Estimated by a model fitted to DFT

1. ordered Si0.5Ge0.5 in F-43m, tin hopping between interstitial positions, ordered zinc-blende, -1 charge state: ML-estimated DFT-r2SCAN migration barrier 1.05 eV
2. polar orthorhombic hafnium(IV) oxide in Pca21, La(Hf)–Re(Hf) pair: ML-estimated DFT-HSE06 binding energy (La(Hf)′ + Re(Hf)^{•••} -> (La(Hf)–Re(Hf))^{••}, isolated defects minus complex) 0.73 eV
3. zincite (zinc monoxide), Si(Zn)–C(i) pair: ML-predicted DFT-HSE06 (remark: shallow levels aren't counted) (2+/3+) CTL above the VBM 0.55 eV
4. ceria (ceric oxide) in Fm-3m, Cd(Ce)–Ga(Ce) pair: ML-predicted DFT-HSE06 binding energy (Cd(Ce)^{×} + Ga(Ce)^{•} -> (Cd(Ce)–Ga(Ce))^{•}, isolated defects minus complex) 1.02 eV
5. cubic diamond (carbon), C(i)–O(i) pair: surrogate DFT-HSE06 binding energy (C(i)′ + O(i)^{×} -> (C(i)–O(i))′, isolated defects minus complex) 3.78 eV
6. 2H-moly disulfide in P63/mmc, Ca(Mo)–V(S) pair: estimated DFT-HSE06 (remark: shallow levels aren't counted) (−/0) CTL above the VBM 0.54 eV
7. zirconium(IV) oxide (ZrO2) in P21/c, migration of the As(O)–V(O) pair, monoclinic, -1 charge state: surrogate DFT-r2SCAN migration barrier 2.89 eV
8. wurtzite gallium mononitride in P63mc, Hf(Ga)–K(Ga) pair: ML-predicted DFT-HSE06 (remark: shallow levels aren't counted) (−/0) CTL above the VBM 0.99 eV
9. carborundum (SiC) in F-43m, migration of the Ni(C)–V(C) pair, 3C, +1 charge state: ML-predicted DFT-r2SCAN migration barrier 4.83 eV
10. h-boron nitride, C(N)–Ni(i) pair: surrogate DFT-HSE06 binding energy (C(N)^{×} + Ni(i)^{•} -> (C(N)–Ni(i))^{•}, isolated defects minus complex) 1.87 eV
11. wurtzite beryllium monoxide, Be(O)–Ga(Be) pair: ML-estimated DFT-HSE06 (remark: shallow levels aren't counted) (5−/3−) CTL above the VBM 9.15 eV
12. diamond cubic elemental silicon, Pd(Si)–O(i) pair: estimated DFT-HSE06 binding energy (Pd(Si)^{•} + O(i)^{×} -> (Pd(Si)–O(i))^{•}, isolated defects minus complex) 0.36 eV
13. anatase (titanium(IV) oxide), Be(Ti)–V(Ti) pair: ML-DFT-HSE06 (remark: shallow levels aren't counted) (6−/2−) CTL above the VBM 2.08 eV
14. α-quartz SiO2 in P3221, Li on Si's site next to interstitial F: estimated DFT-HSE06 (remark: shallow levels aren't counted) (−/0) CTL above the VBM 2.59 eV
15. cubic yttrium sesquioxide in Ia-3, As(O)–Ta(Y) pair: surrogate DFT-HSE06 binding energy (As(O)^{•••••} + Ta(Y)^{••} -> (As(O)–Ta(Y))^{•••••••}, isolated defects minus complex) -1.55 eV
16. ZnTe in F-43m, Ta migration by the interstitial mechanism, zinc-blende, charge +1: ML-predicted DFT-r2SCAN migration barrier 1.32 eV